HfTaO3N [P21/c] by ML-r2SCAN meta-GGA → splitting between the lowest and second-lowest conduction bands 0.10 eV
MnNiS2O8 [P-1] by ML-r²SCAN+U → max. phononic bandgap width 286 cm^-1
AlY8Se3S3 [R-3m] by ML-r2SCAN meta-GGA → Poisson coefficient 0.250
Ba2AgAtO6 [R-3] by ML-r2SCAN meta-GGA → magnetic moment per atom 0.000 μB/atom